Neural-network predictions:

We ran ML-hybrid DFT (HSE06) on As8Bi3Ir3Pd6 (Pnnm) and found that its estimated VBM–CBM gap is 0.00 eV.
We ran ML-evGW0 on Hf3Sc4In2O15 (R3m) and found that its estimated VBM–CBM gap is 5.22 eV.
We ran ML-GW (G0W0 from r2SCAN) on C6Ca5Re2 (C2/c) and found that its estimated VBM–CBM gap is 1.23 eV.
When CaClH3I2Sr2 (C2/m) is calculated with ML-hybrid DFT (HSE06), the estimated VBM–CBM gap is 4.31 eV.
When Na6Se4Te3W2 (C2) is calculated with ML-hybrid DFT (HSE06), the estimated VBM–CBM gap is 1.10 eV.
We ran ML-hybrid DFT (HSE06) on K3Mo5O6S (P-1) and found that its estimated VBM–CBM gap is 1.17 eV.
We ran ML-hybrid DFT (HSE06) on C12H12Cl2GaBr (P21) and found that its estimated VBM–CBM gap is 4.55 eV.
We ran ML-hybrid DFT (HSE06) on Ga2SiS5 (Imm2) and found that its estimated VBM–CBM gap is 2.53 eV.
When Cd3MgTe4 (P-43m) is calculated with ML-hybrid DFT (HSE06), the estimated VBM–CBM gap is 1.98 eV.
When K3La2O6Pu (C2/m) is calculated with ML-hybrid DFT (HSE06), the estimated VBM–CBM gap is 2.72 eV.
When Al8La7O24Y (Pc) is calculated with ML-hybrid DFT (HSE06), the estimated VBM–CBM gap is 5.69 eV.
We ran ML-hybrid DFT (HSE06) on AgSe5SnY2 (Cmc21) and found that its estimated VBM–CBM gap is 0.00 eV.